# Properties predicted by machine learning for possibly hypothetical materials

Na2TiWO6 (R3); ML-DD-r2SCANH with spin-orbit coupling; DD-r²SCANH E$_g$(min. direct) − E$_g$(fundamental) 0.037 eV
InGaO$_2$ (Ima2); ML-DD-r2SCANH with spin-orbit coupling; DD-r²SCANH E$_g$(min. direct) − E$_g$(fundamental) 0.526 eV
Tl2TeSe6 (P321); ML-DD-r2SCANH with spin-orbit coupling; DD-r²SCANH E$_g$(min. direct) − E$_g$(fundamental) 0.062 eV
Ge3SbN3S3 (P63); ML-DD-r2SCANH with spin-orbit coupling; DD-r²SCANH E$_g$(min. direct) − E$_g$(fundamental) 0.096 eV
Rb$_2$Na$_7$ZrSc$_7$S$_{18}$ (P$\bar{1}$); ML-DD-r2SCANH; DD-r²SCANH E$_g$(min. direct) − E$_g$(fundamental) 0.063 eV
LiAlGeSiN$_4$ (I$\bar{4}$); ML-DD-r2SCANH with spin-orbit coupling; DD-r²SCANH E$_g$(min. direct) − E$_g$(fundamental) 0.187 eV
RbHSe4 (Pna21); ML-DD-r2SCANH with spin-orbit coupling; DD-r²SCANH E$_g$(min. direct) − E$_g$(fundamental) 0.038 eV
Zn$_{25}$Te$_{12}$Se$_5$S$_8$ (P4$_2$); ML-DD-r2SCANH with spin-orbit coupling; DD-r²SCANH E$_g$(min. direct) − E$_g$(fundamental) 0.000 eV
Pb2TiMnO6 (R3); ML-DD-r2SCANH with spin-orbit coupling; DD-r²SCANH E$_g$(min. direct) − E$_g$(fundamental) 0.069 eV
Pb2NiUO6 (P21/c); ML-DD-r2SCANH with spin-orbit coupling; DD-r²SCANH E$_g$(min. direct) − E$_g$(fundamental) 0.037 eV
LiBeLaF$_6$ (P$\bar{3}$1c); ML-DD-r2SCANH with spin-orbit coupling; DD-r²SCANH E$_g$(min. direct) − E$_g$(fundamental) 0.023 eV
MgSO$_4$ (Pna2$_1$); ML-DD-r2SCANH with spin-orbit coupling; DD-r²SCANH E$_g$(min. direct) − E$_g$(fundamental) 0.004 eV
Y$_2$GaN$_3$ (C2/c); ML-DD-r2SCANH with spin-orbit coupling; DD-r²SCANH E$_g$(min. direct) − E$_g$(fundamental) 0.063 eV
Sc$_3$BiS$_6$ (I4/mmm); ML-DD-r2SCANH with spin-orbit coupling; DD-r²SCANH E$_g$(min. direct) − E$_g$(fundamental) 0.152 eV
GaAl3Se6 (P21); ML-DD-r2SCANH with spin-orbit coupling; DD-r²SCANH E$_g$(min. direct) − E$_g$(fundamental) 0.035 eV
Na2TaTi2Cd2SbO12 (C2/m); ML-DD-r2SCANH with spin-orbit coupling; DD-r²SCANH E$_g$(min. direct) − E$_g$(fundamental) 0.051 eV
Mg$_2$Cd$_2$TeSe$_3$ (Cm); ML-DD-r2SCANH with spin-orbit coupling; DD-r²SCANH E$_g$(min. direct) − E$_g$(fundamental) 0.003 eV
Cs2CoPt2Se4 (Fmmm); ML-DD-r2SCANH with spin-orbit coupling; DD-r²SCANH E$_g$(min. direct) − E$_g$(fundamental) 0.069 eV
sodalite-type Sr$_4$Al$_6$WO$_{16}$ (I$\bar{4}$3m); ML-DD-r2SCANH with spin-orbit coupling; DD-r²SCANH E$_g$(min. direct) − E$_g$(fundamental) 0.000 eV
C16H16BrNO (P21); ML-DD-r2SCANH with spin-orbit coupling; DD-r²SCANH E$_g$(min. direct) − E$_g$(fundamental) 0.036 eV
Cs$_2$Mg$_3$H$_8$ (Pc); ML-DD-r2SCANH with spin-orbit coupling; DD-r²SCANH E$_g$(min. direct) − E$_g$(fundamental) 0.189 eV
Ag$_2$BeGeSe$_4$ (I$\bar{4}$); ML-DD-r2SCANH with spin-orbit coupling; DD-r²SCANH E$_g$(min. direct) − E$_g$(fundamental) 0.002 eV
Ti$_3$Se$_4$O$_{17}$ (P4$_2$/mmc); ML-DD-r2SCANH; DD-r²SCANH E$_g$(min. direct) − E$_g$(fundamental) 0.019 eV
Cs$_2$Zn$_3$H$_8$ (P4bm); ML-DD-r2SCANH with spin-orbit coupling; DD-r²SCANH E$_g$(min. direct) − E$_g$(fundamental) 0.138 eV